These calculated values have been blurred a little, so none is exact

approximate HSE06 hybrid DFT gives La on Zr's site next to Nb on Zr's site in monoclinic ZrO2 [P21/c] (remark: the host may rearrange around La_Zr–Nb_Zr(+2)) a (2+/+) defect level below the bottom of the conduction band of 4.86 eV.